1. BaTe3(100)/PrOCl(001) stack: ML-r2SCAN+rVV10 (remark: this method failed a lab check) work of separation 0.29 J m⁻²
2. Hf0.53Zn0.47O1.53 glass: ML-r2SCAN with HSE06's shift (remark: a learned potential made the glass; this method failed a lab check) estimated optical gap E_opt from Tauc extrapolation 4.45 eV